monoclinic S1 Se3 Sr6 Te2 (C2/m) | ML-r²SCAN and r²SCAN+rVV10 | clamped-ion dielectric permittivity ε(∞): 4.94
Tl2Ti2O7 (P212121) | ML-r²SCAN | electronic contribution to the dielectric constant from r2SCAN: 6.80
Si9SnO20 (C2/m) | ML-HSE | clamped-ion dielectric permittivity ε(∞): 2.40
Ba7Ti(BO3)6 (R-3) | ML-r²SCAN | electronic contribution to the dielectric constant from r2SCAN: 3.28
monoclinic Er1 K1 O12 P4 (P2<sub>1</sub>) | ML-r²SCAN | electronic contribution to the dielectric constant from r2SCAN: 2.55
orthorhombic B1 La1 P2 Se6 (Cmc2<sub>1</sub>) | ML-r²SCAN | electronic contribution to the dielectric constant from r2SCAN: 6.65
olivine-type NaYGeO<sub>4</sub> | ML-r²SCAN | clamped-ion dielectric permittivity ε(∞): 3.04
orthorhombic As2 Be1 Ge1 (Pna2<sub>1</sub>) | ML-r²SCAN | electronic contribution to the dielectric constant from r2SCAN: 11.3